Estimates for ideal, clean interfaces

| Compound | Functional | Remark | Work of separation [J/m²] |
|---|---|---|---|
| Pm-3m TmIn3(100) on I4/mcm Fe2B(001) | surrogate r2SCAN+rVV10 | - | 3.07 |
| cubic Co₂MnGa (100) grown on fcc Ac (100) | surrogate r2SCAN+rVV10 | - | 3 |
| hexagonal Co (101̄0) grown on rhombohedral KErTe₂ (112̄0) | surrogate r2SCAN+rVV10 | this method failed a lab check: work of separation | 1.45 |
| Os (0001) bonded to Al₂SiO₅ (001) (andalusite structure) | surrogate r2SCAN+rVV10 | this method failed a lab check: a work of adhesion's change between two substrates | 1.23 |
| hexagonal Ta₂AlC (0001) grown on tetragonal Mn₂Au (110) | surrogate r2SCAN+rVV10 | - | 4 |
| RuAl (110) bonded to Co-terminated CoSi (111) (FeSi structure) | surrogate r2SCAN+rVV10 | this method has passed no lab check, and failed one on pairs that react | 3.78 |
| WC-type MoP (0001) grown on hexagonal Re (101̄0) | surrogate r2SCAN+rVV10 | - | 5.75 |
| WC-type MoP (101̄0) grown on orthorhombic Zr₂Se (100) | surrogate r2SCAN+rVV10 | - | 1.7 |
| bcc Nb (110) grown on tetragonal ZrH₂ (101) | surrogate r2SCAN+rVV10 | - | 2.99 |
| hexagonal NbN (101̄2) grown on cubic RuS₂ (100) | surrogate r2SCAN+rVV10 | this method failed a lab check: work of separation | 3.2 |
| AlB2-type YSi₂ (101̄0) grown on rock-salt KI (100) | surrogate r2SCAN+rVV10 | this method failed a lab check: work of separation | 0.28 |
| C15 ScNi₂ (111) grown on tetragonal CuAl₂ (110) | surrogate r2SCAN+rVV10 | - | 4.35 |